crystal, method, remark, result
Au (110) contact to ZrS₃ monolayer, ML-r²SCAN+rVV10, -, unrelaxed W_sep 0.71 J m-2
"AuBa/amorphous Al₂O₃ stack, with 7 interfacial O atoms per nm²", ML-DFT-r2SCAN, a learned potential made the glass, rigid work of separation 2.36 J m-2